* MgCrAgGe6 [Cmcm]: ML-DFT-r2SCAN estimated band-gap energy 0.00 eV